Estimates for ideal, clean interfaces

Al(111) [Fm-3m]/Ba3As14(010) [P21/c] was studied in ML-estimated r2SCAN+rVV10 (remark: this method failed a lab check: work of separation), where its W_sep equals 0.68 J/m2. CaHCl(001) [P4/nmm]/NaMgF3(010) [Pnma] was studied in ML-estimated r2SCAN+rVV10, where its W_sep equals 0.42 J/m2. Ta2Te3(20-1) [C2/m]/Cu3Al(100) [Pmmn] was studied in ML-estimated r2SCAN+rVV10, where its W_sep equals 0.82 J/m2. TlBiS2(0001) [R-3m]/PbI2(0001) [P63mc] [4H polytype] was studied in ML-estimated r2SCAN+rVV10, where its W_sep equals 0.2 J/m2. LaPt2(110) [Fd-3m]/YScO3(001) [Pnma] was studied in ML-estimated r2SCAN+rVV10 (remark: this method failed a lab check: work of separation), where its W_sep equals 1.88 J/m2. Cmcm YGe(010) on P63/mmc Ti2GaN(10-10) was studied in ML-estimated r2SCAN+rVV10, where its W_sep equals 1.52 J/m2. Pm-3m AuZn(100) on C2/m In2Ge2O7(110) was studied in ML-estimated r2SCAN+rVV10 (remark: this method failed a lab check: work of separation), where its W_sep equals 1.8 J/m2. Zn2SiO4(11-20) [R-3]/Cu2MgSiSe4(010) [Pmn21] was studied in ML-estimated r2SCAN+rVV10, where its W_sep equals 0.49 J/m2.